Machine-learning estimates, not calculations

With surrogate HSE06, we obtain for the Zr_Cd-Zr_Cd pair in zinc-blende CdTe a binding energy associated with Zr_Cd(+2) + Zr_Cd(+2) → Zr_Cd–Zr_Cd(+4) of -1.04 eV.
Calculations on Al substituting for Zn next to Zr occupying one Zn site in cubic ZnSe with ML-HSE06 yield an energy gain upon Al_Zn(+1) + Zr_Zn(+2) → Al_Zn–Zr_Zn(+3) of -0.61 eV.